crystal  symmetry  system  method  remark  result
melt-quenched amorphous zinc silicon tin tungsten oxide (Zn0.55Si0.21Sn0.16W0.08O1.53)  -  -  ML-r2SCAN+rVV10  a learned potential made the glass  gravimetric density 5.3 g/cc
In0.5625Al0.375Ga0.0625As/GaAs heterojunction, (001) orientation, at the in-plane lattice constant of GaAs  -  -  ML-HSE06 with spin–orbit coupling  this method failed a lab check  hole barrier from In0.5625Al0.375Ga0.0625As into GaAs 0.0 eV
monoclinic Ca3Ga4In7  C2/m  In/Ga site exchange, charge: 0  ML-DFT-r2SCAN  -  energy required to interchange two atoms on nearby lattice sites 0.1 eV
hexagonal V (vanadium)  P6_3/mmc  molybdenum dissolved at low concentration  ML-DFT-r2SCAN  -  solution energy E_sol (elemental solute reference) -0.1 eV
melt-quenched amorphous boron zinc silicon oxide (B0.57Zn0.22Si0.21O1.495)  -  -  ML-r2SCAN+rVV10  a learned potential made the glass  formation energy relative to the pure elements -2.4 eV atom⁻¹
YCrO3(001) [Pnma] grown on SiO2(001) [I-42d]  -  -  ML-r2SCAN+rVV10 with HSE06 band edges  -  hole barrier from YCrO3 into SiO2 2.6 eV
rhombohedral Y3Ni7Zn2  R-3m  (10-11) slab  ML-DFT-r2SCAN  -  surface energy γ 1.7 J m⁻²
rhombohedral Zn2Y3N4  R-3m  (0001) slab  ML-RPBE  -  hydrogen adsorption energy calculated with the RPBE functional -0.4 eV
rhombohedral Rb3NaPbO4  R32  -  ML-DFT-r2SCAN  -  electronic contribution to the dielectric constant from r2SCAN 3.1
orthorhombic Rb4Cl3F  Cmmm  -  ML-DFT-HSE06  -  predicted bandgap 6.3 eV
melt-quenched amorphous AlLaBON (29.2 at.% Al, 9.5 at.% La, 2.5 at.% B, 52.9 at.% O and 5.9 at.% N)  -  -  ML-DFT-r2SCAN  a learned potential made the glass  low-frequency dielectric constant 12
monoclinic Sc6SiTe3S2  C2/m  -  ML-DFT-r2SCAN  -  plasma energy 3.0 eV